Estimated by a model fitted to DFT

## wurtzite GaN, tin atom occupying a gallium site beside a F_N substitution
ML-estimated HSE06 results
remark: shallow levels aren't counted
+3/+1 ionization level above the VBM: 1.44 eV

## zinc-blende GaP [F-43m], Na in place of one Ga atom beside Li replacing a Ga atom
surrogate HSE06 results
binding energy for E_F pinned at mid-gap: -0.78 eV

## low quartz (SiO2), complex of B at a Si site and Y on the Si site
surrogate HSE06 results
charge-neutral pair binding energy: 1.8 eV

## SnO2 [P42/mnm], Be_Sn + V_Sn complex, q = -6, rutile
ML-estimated HSE06 results
migration barrier: 1.79 eV

## periclase (MgO), V_Mg defect and I substituting for O on neighbouring sites
ML-HSE06 results
binding energy for all-neutral constituents: 9.2 eV

## InP, Zr_i in the 0 charge state, zinc-blende
ML-estimated HSE06 results
migration barrier: 1.34 eV

## hexagonal La2O3, S_int in the 0 charge state
ML-estimated r2SCAN results
kinetic barrier to long-range diffusion: 0.93 eV

## alpha-Al2O3 [R-3c], B_Al-Y_Al complex
surrogate HSE06 results
E_B (neutral): 0.43 eV

## orthorhombic Si2N2O, substitutional In on the Si sublattice next to Te substituting for N
ML-predicted HSE06 results
binding energy (positive if they attract) (In_Si(+1) + Te_N(+2) → In_Si–Te_N(+3)): 1.97 eV

## 4H-SiC, As_C-F_C pair
surrogate HSE06 results
pair binding energy (As_C(+1) + F_C(0) → As_C–F_C(+1)): 1.16 eV

## ceria (CeO2), substitutional silicon on the cerium sublattice next to a Sr_Ce substitution
estimated HSE06 results
binding energy, neutral complex from neutral partners: 1.04 eV

## monoclinic ZrO2, nearest-neighbor pair of a chromium atom at an interstitial site and a sulfur atom occupying an oxygen site
estimated HSE06 results
binding energy for all-neutral constituents: 0.44 eV

## wurtzite AlN [P63mc], Si_Al-Be_i pair
ML-predicted HSE06 results
remark: shallow levels aren't counted
transition level above valence band (+3/+1): 3.09 eV

## monoclinic HfO2 [P21/c], complex of a B atom occupying a Hf site and N in place of one O atom
ML-estimated HSE06 results
binding energy (positive if they attract) (between neutral defects): 2.45 eV

## HfZrO4 [Pc], Mg at a Zr site next to a N_i interstitial, an ordered alloy
ML-predicted HSE06 results
E_B (neutral): 3.95 eV

## bulk 2H-MoS2, beryllium on the molybdenum site paired with a carbon atom at an interstitial site
ML-predicted HSE06 results
pair binding energy at total charge -1: 3.42 eV

## fluorite CaF2, O atom at an interstitial site beside the Ca vacancy
estimated HSE06 results
fixed-charge binding energy (q = -1): 1.84 eV

## zinc-blende ZnS [F-43m], Cu on Zn's site next to interstitial Cu
ML-predicted HSE06 results
remark: shallow levels aren't counted
E(+2/+1) − E_VBM: 0.06 eV

## zinc-blende CdTe, +3 state of F_Te–V_Te pair
ML-estimated r2SCAN results
migration barrier: 1.15 eV

## diamond cubic Si, Pd atom occupying a Si site paired with Pt substituting for Si
ML-HSE06 results
defect-pair binding energy for Pd_Si(0) + Pt_Si(-1) → Pd_Si–Pt_Si(-1): 1.23 eV

## orthorhombic YF3, Ga interstitial in the +3 charge state
ML-r2SCAN results
migration enthalpy: 1.63 eV

## h-BN [P63/mmc], Zn on B's site next to interstitial Fe
surrogate HSE06 results
charge-neutral pair binding energy: 3.91 eV

## GeO2 [P3121], Bi migration by the interstitial mechanism, α-quartz, charge +1
ML-HSE06 results
migration barrier: 0.86 eV

## diamond-cubic Ge [Fd-3m], H interstitial in the first coordination shell of Ti substituting for Ge
ML-HSE06 results
binding energy with the Fermi level at mid-gap: 0.37 eV